Approximate values from a learned model (not simulated directly)

We ran ML-r2SCAN+rVV10 with HSE06 band edges on a PbSe(100)/LiC(101) stack and found that its valence offset (film less substrate) is 2.74 eV.
We ran an ML model of the study of a defect (r2SCAN+rVV10, against HSE06's band edges) on a lithium substitutional on strontium (LiSr) in triclinic C20 F28 N2 Sr1 (P-1) (remark: further charges may be stable) and found that its defect's formation energy in mid-gap, under the growth that favours it is -0.06 eV.
We ran ML-r2SCAN+rVV10 on monoclinic zinc tin telluride ZnSnTe₂ (P2₁/c) and found that its formation energy is -0.33 eV/atom.
When In₀.₂₅Ga₀.₇₅As₀.₇₅Sb₀.₂₅/In₀.₃₁₂₅Al₀.₆₈₇₅As₀.₆₂₅Sb₀.₃₇₅, pseudomorphic on InP(001) is calculated with ML-HSE06 + SOC (remark: this method failed a lab check), the hole barrier from the first layer into the second is 0.14 eV.
When monoclinic Ba1 Gd2 Lu2 O7 P1 Rb3 (Cm) is calculated with ML-r2SCAN+rVV10, the predicted band gap is 1.66 eV.
When melt-quenched amorphous zirconium barium aluminum oxide (Zr₀.₈Ba₀.₁₃Al₀.₀₇O₁.₈₃₅) is calculated with ML-r2SCAN+rVV10 (remark: a learned potential made the glass), the formation energy is -3.61 eV/atom.
We ran ML-DFT (r2SCAN) on tetragonal Pt₃CuZn₄ intermetallic (I4/mmm) and found that its bulk modulus is 181 GPa.
When BaGe₆ on top of AlAs(110) is calculated with ML-r2SCAN with HSE06 band edges (remark: this method failed a lab check), the electron barrier is 0.96 eV.
When a (001)-oriented surface of orthorhombic Ba₅CaMg₆ intermetallic (Immm) is calculated with ML-DFT (r2SCAN), the work function is 2.53 eV.
We ran ML-DFT (r2SCAN) on a (100)-oriented surface of orthorhombic magnesium iridium boride MgIrB₄ (Pbam) and found that its surface energy is 2.21 J/m2.
We ran ML-r2SCAN+rVV10 on TlCuThTe3 (C2/m) and found that its hole mass is 0.82 m_e.
We ran an ML model of a dielectric-dependent hybrid + SOC on BaTi₀.₇₅Sn₀.₂₅O₃/PbZrO₃, pseudomorphic on PrScO₃(001) (remark: this method failed a lab check) and found that its hole barrier from the first layer into the second is -0.86 eV.